{"compound": "Bi3 Nb2 O12 Ta1", "space_group": "#1", "method": "ML-r²SCAN", "incompressibility [GPa]": 87}
{"compound": "In1 La1 Mn1 Te3", "space_group": "#62", "system": "T = 300 K", "method": "ML-r²SCAN", "lattice thermal conductivity κ_pure of isotopically pure material [W m-1 K-1]": 0.50}
{"compound": "rhombohedral MoS2(0001)/trigonal La2O2S(0001) heterointerface", "method": "ML-r²SCAN+rVV10 with HSE06 band edges", "valence band offset E_v(MoS2) − E_v(La2O2S) [eV]": 0.15}
{"compound": "1L-PbI2 supported on ZrN(100)", "method": "ML-r²SCAN+rVV10", "unrelaxed separation energy per unit area [J/m2]": 1.53}
{"compound": "CoS homobilayer", "method": "ML-r²SCAN+rVV10", "remark": "this method failed a lab check", "W_sep [J/m2]": 0.412}
{"compound": "IrCd gate on ZrO2", "method": "ML-r²SCAN", "remark": "a learned potential made the glass", "unrelaxed interfacial separation energy per unit area [J/m2]": 0.81}
{"compound": "Al0.1875Ga0.8125As0.25P0.75/Al0.6875Ga0.3125P on Al0.4375Ga0.5625P(001)", "method": "ML-HSE06 + SOC", "remark": "this method failed a lab check", "valence band offset E_v(Al0.1875Ga0.8125As0.25P0.75) − E_v(Al0.6875Ga0.3125P) [eV]": 0.51}
{"compound": "Si0.97Li0.03O1.47N0.32 glass", "method": "ML-r²SCAN+rVV10", "remark": "a learned potential made the glass", "modulus of elasticity in tension [GPa]": 95}
{"compound": "P-3m1 HfS2(0001) on Immm CsO(010)", "method": "ML-r²SCAN+rVV10 with HSE06 band edges", "valence band offset E_v(HfS2) − E_v(CsO) [eV]": -0.87}
{"compound": "Y6SeP2Te3", "space_group": "C2/m", "system": "(001) surface", "method": "ML-r²SCAN+rVV10", "electron work function [eV]": 4.27}
{"compound": "Ba2 Cd1 F1 O3", "space_group": "#129", "method": "ML-r²SCAN+U", "incompressibility [GPa]": 77}
{"compound": "Hg0.25Zn0.25Mg0.5Se/InAs0.1875P0.8125 on InP(001)", "method": "ML-HSE06 + SOC", "remark": "this method failed a lab check", "valence band offset E_v(Hg0.25Zn0.25Mg0.5Se) − E_v(InAs0.1875P0.8125) [eV]": -0.65}
{"compound": "Ca2CuO2I2 homobilayer", "method": "ML-r²SCAN+rVV10", "remark": "this method failed a lab check", "W_sep [J/m2]": 0.254}
{"compound": "(MgO)0.57(TiO2)0.43 glass", "method": "ML-r²SCAN+rVV10", "remark": "a learned potential made the glass", "modulus of elasticity in tension [GPa]": 124}
{"compound": "MnPd2F8", "space_group": "C2/m", "method": "ML-r²SCAN", "high-frequency dielectric constant": 5.11}
{"compound": "Zn0.375Cd0.625S/Hg0.25Zn0.5Cd0.25S on GaAs(001)", "method": "ML-HSE06 + SOC", "remark": "this method failed a lab check", "valence band offset E_v(Zn0.375Cd0.625S) − E_v(Hg0.25Zn0.5Cd0.25S) [eV]": -0.19}
{"compound": "AgCu2PdCl6", "space_group": "R-3", "method": "ML-r²SCAN+rVV10", "formation energy per atom [eV/atom]": -0.67}
{"compound": "Ba7 Ge4 Te5", "space_group": "#6", "system": "Li incorporated on the Ba sublattice", "method": "ML-DD-RSH-CAM", "remark": "further charges may be stable", "(0/−1) defect level above the top of the valence band [eV]": 0.31}
{"compound": "cubic TaN(100)/tetragonal CaO2(001) Schottky contact", "method": "ML-r²SCAN+rVV10 with HSE06 band edges", "remark": "this method failed a lab check", "E_c − E_F at the interface [eV]": 3.35}
{"compound": "BaAg2S2", "space_group": "I41/amd", "system": "at 300 K", "method": "ML-r²SCAN+rVV10", "lattice thermal conductivity κ_pure of isotopically pure material [W m-1 K-1]": 1.36}
{"compound": "SiO2/HfO2 (amorphous, oxide dipole layer with Sr/Yb = 75/25)", "method": "ML-r²SCAN", "remark": "a learned potential made the glass; this method failed a lab check; the HfO2 is largely crystalline", "V_t shift [V]": -0.976}
{"compound": "B2 Ba1 Li4 N4", "space_group": "#82", "method": "ML-r²SCAN", "hole mass [m₀]": 2.12}
{"compound": "Au1 Pd2 Sr6 (0001) surface", "space_group": "#162", "method": "ML-r²SCAN", "electron work function [eV]": 2.72}
{"compound": "C13H9AlBCl6N", "space_group": "#2", "method": "ML-r²SCAN+rVV10", "electron band mass [m₀]": 7.4}